# Neural-network predictions for possibly hypothetical materials (not calculations)

ML-DFT-r2SCAN run on Ra₄Sb₆O₁₉ [#197] finished: K/G = 1.74
ML-r2SCAN shifted to the HSE06 gap run on beryllium lutetium oxide Be₂LuO₄ [#88] finished: n_o(589 nm) = 2.15
ML-DFT-r2SCAN run on nickel gallium fluoride NiGaF₅ [#164] finished: electron effective mass along [001] = 5.5 m₀
ML-DFT-r2SCAN run on potassium oxide K₂O [#225] finished: RI = 1.70